Estimates, from a fitted model

For each compound: ML-estimated enthalpy of formation from the elements [eV per atom]; ML-estimated volume per atom [Å³]; ML-estimated melting point [K]; ML-estimated room-temperature thermal conductivity [W/(cm K)]; ML-estimated Debye θ [kelvin]
titanium dicarbide | -0.37 9.55 2532 0.43 858
LiGa4 | -0.19 18.49 620 0.45 296
Ti0.85V0.15Se2 | -1.12 21.4 1343 0.022 228
Tl4Ge5O12 | -1.57 16.65 1006 0.023 251
ScAgS2 | -1.43 19.86 1510 0.014 264
OS | -0.85 19.49 289 0.043 205
CdSn | -0.01 24.7 458 0.63 132
TmBrS | -2.29 28.0 1594 0.028 188